Rough figures, taken from calculations and perturbed at random.

In approximate dielectric-dependent hybrid+SOC, the valence band lineup (first layer measured from the second layer) associated with the YLuO3/SrTi0.75Zr0.25O3 heterojunction, pseudomorphic on YLuO3(001) is about 0.40 eV.
This section concerns hexagonal ZnS(0001)A [4H polytype] grown on CaI2(0001), whose valence band lineup (film measured from the substrate) in approximate r2SCAN+rVV10 with HSE06 band edges is -0.47 eV.
System: sample 3 of the contact of amorphous Ni0.50Si0.50 on silicon with Si replaced by Sn at plane 3, site 1 (4 Si neighbours); functional: approximate HSE06 (VASP, unrelaxed); bulk-to-site segregation energy: about 0.39 eV.
The short answer is that the approximate r2SCAN pair binding energy (isolated defects minus complex) for (Ta_Sn–Vac_Sn)^{×} from Ta_Sn^{•} + Vac_Sn′ for Ta on Sn's site next to a vacancy of Sn in rutile SnO2 (P42/mnm) (remark: the host may rearrange around Ta_Sn–v_Sn(0); Ta_Sn–v_Sn can rearrange into a lower defect; the host may rearrange around v_Sn(-1); v_Sn can rearrange into a lower defect) is 1.97 eV.
Approximate r2SCAN+rVV10 with HSE06 band edges puts the valence band lineup (bottom layer measured from the top layer) for GeSe on WSe2 (remark: this method failed a lab check: barrier for holes) at 0.06 eV.
This section concerns interstitial phosphorus diffusion in monoclinic HfO2 (+5 charge state), whose migration barrier within the (1 0 0) plane in approximate r2SCAN is about 2.3 eV.
The energy to move the dopant from the silicon interior to the Si0.5Ge0.5 interior obtained with approximate r2SCAN for the Si0.5Ge0.5/Si(111) heterojunction with Te on an interfacial Ge or Si site (1.95×10¹⁴/cm²) (remark: the alloy is an ordered stand-in) is about 0.05 eV.
For reference, the approximate HSE06+SOC conduction band lineup (second layer measured from the first layer) for the Ge/In0.25Al0.75As0.375P0.625 heterojunction, pseudomorphic on Ge(110) (remark: this method failed a lab check: barrier for electrons) is about 0.4 eV.
For Ge on (001) Si with Pb substitution for either Ge or Si at the interface (1.69×10¹⁴/cm²), the impurity-induced band-offset change (Ge minus Si) at the approximate r2SCAN level of theory is about 0.0 eV.
Applied to diffusion of the F_O-Vac_O complex in β-Ga2O3 (+3 charge state) (remark: The guest and the vacancy have formal charges of one sign, so they may repel, and be kept together only by the definition), approximate HSE06 gives the highest solute-jump saddle-point energy Esp as about 1.12 eV.
According to approximate r2SCAN, the energy barrier for three-dimensional migration for diffusion of the Ti_Au-Vac_Au complex in fcc Au equals 0.7 eV.
